Approximate values: calculated results with some random noise added.

Question: For Al0.5Ga0.5As on (001) GaAs with S substitution for As at the interface (sheet concentration of 0.78×10¹⁴ atoms/cm²), what is the energy of segregation to the interface from within Al0.5Ga0.5As in approximate r2SCAN meta-GGA? Answer: 0.0 eV.
The approximate r2SCAN meta-GGA number for the grain boundary segregation free energy of a solid solution of technetium in aluminum at a temperature of 450 K is about -0.6 eV.
The approximate HSE06 hybrid DFT number for the binding energy Eb (neutral defects, energy released on pairing) of a substitutional germanium impurity at the yttrium site paired with an yttrium vacancy defect in cubic yttrium oxide (No. 206) (remark: the host may rearrange around Ge_Y–v_Y(0)) is about 3.2 eV.
For H_i at the In0.25Ga0.75N/GaN(0001) heterointerface (sheet concentration of 2.85×10¹⁴ atoms/cm²), the energy of segregation to the interface from within In0.25Ga0.75N at the approximate r2SCAN meta-GGA level of theory is about 0.0 eV.
Estimated transition level ε(4-/5-) measured down from the CBM for a substitutional tantalum impurity at the hafnium site in hafnium oxide (HfO2) (No. 29) (remark: some electrons of Ta_Hf(-4) may be the host's own; some electrons of Ta_Hf(-5) may be the host's own; Ta_Hf(-5) may not be converged) (approximate HSE06 hybrid DFT): about 0.22 eV.
Using approximate r2SCAN meta-GGA, we find that the maximum saddle-point energy of jumps in which the solute moves for Vac_Y-mediated B_Y diffusion in bixbyite yttrium oxide (3- charge state) is 2.31 eV.
This section concerns the I-42d CuAlSe2(110)/Cmc2_1 ZrGeTe4(010) interface, whose interfacial work of separation in approximate r2SCAN+rVV10 is about 0.1 J/m^2.
If you need the binding energy Eb (neutral defects, energy released on pairing) for F on O's site next to F on O's site in rutile GeO2 (P42/mnm), approximate HSE06 hybrid DFT gives -0.58 eV.
The approximate HSE06 hybrid DFT number for the transition level ε(4+/2+) measured down from the CBM of an oxygen divacancy in α-alumina (No. 167) is 4.93 eV.
Here the electron Schottky barrier for YSi on CdSe(10-10) (remark: this method failed a lab check: a barrier's change between two contacts on one III–V crystal; this method failed a lab check: a barrier's change between two nitrides or other such compounds on Si or Ge) is given by approximate r2SCAN with HSE06 band edges as about -0.71 eV.
Note on HfPt3 on top of GaAs(100) (remark: this method failed its lab check): hole Schottky barrier with approximate r2SCAN with HSE06 band edges is about 0.6 eV.
Question: For R-3m GeSb2Te4(0001) deposited on Fdd2 Ag2O3(110), what is the conduction band offset Ec(GeSb2Te4) − Ec(Ag2O3) in approximate r2SCAN+rVV10 with HSE06 band edges? Answer: about 0.05 eV.
The value we adopt for the approximate HSE06 hybrid DFT transition level ε(+/0) measured from the VBM of Hf on Si's site next to Mg on Si's site in beta-Si3N4 (P63/m) (remark: the host may rearrange around Hf_Si–Mg_Si(+1)) is about 0.1 eV.
The approximate r2SCAN meta-GGA lowest energy found at a separation of 4.01 Å relative to the nearest-neighbor pair (charge state +2) for Sb on Ge's site next to Sb on Ge's site in diamond-cubic Ge (Fd-3m) is about -0.24 eV.
